# A fitted model's guesses for possibly hypothetical materials (not simulated directly)

At the ML-r²SCAN level, Ta2NiSi2 [C2/m, monoclinic] shows an interband imaginary permittivity ε″ at 0.75 eV of 48.1. According to ML-r²SCAN, RhNi2Au [R-3m] has an interband imaginary permittivity ε″ at 0.75 eV of 66. At the ML-r²SCAN level, ZnIn2Ga8Ir [P3m1, trigonal] shows an interband imaginary permittivity ε″ at 0.75 eV of 92. According to ML-r²SCAN, YRhGaSb3 [P-3m1] has an interband imaginary permittivity ε″ at 0.75 eV of 33.0. At the ML-r²SCAN level, AgPt2 [P63/mmc, hexagonal] shows an interband imaginary permittivity ε″ at 0.75 eV of 61. At the ML-r²SCAN level, Ba4CuAg2 [C2/m] shows an interband imaginary permittivity ε″ at 0.75 eV of 36.3. At the ML-r²SCAN level, La4Ti8P9 [R3m, rhombohedral] shows an interband imaginary permittivity ε″ at 0.75 eV of 44.2. At the ML-r²SCAN level, Sr3Mg8Zn3 [Cm, monoclinic] shows an interband imaginary permittivity ε″ at 0.75 eV of 67. At the ML-r²SCAN level, Ru2MoAu [Fm-3m, cubic] shows an interband imaginary permittivity ε″ at 0.75 eV of 66. At the ML-r²SCAN level, Ba4Ni3Sb2 [C2/m, monoclinic] shows an interband imaginary permittivity ε″ at 0.75 eV of 19.4. At the ML-r²SCAN level, Ho6Mo2W8C11 [I-4m2, tetragonal] shows an interband imaginary permittivity ε″ at 0.75 eV of 40.3. According to ML-r²SCAN, MnIrGe4 [I4/mcm, tetragonal] has an interband imaginary permittivity ε″ at 0.75 eV of 34.5. According to ML-r²SCAN, Nb2PdAl3 [R-3m] has an interband imaginary permittivity ε″ at 0.75 eV of 44.0. At the ML-r²SCAN level, Ta2Ag [I4/mmm, tetragonal] shows an interband imaginary permittivity ε″ at 0.75 eV of 29.9. According to ML-r²SCAN, Ba2Al5Si [Cmcm] has an interband imaginary permittivity ε″ at 0.75 eV of 30.3. At the ML-r²SCAN level, Sr2TiIrO6 [Fm-3m] shows an interband imaginary permittivity ε″ at 0.75 eV of 0.110.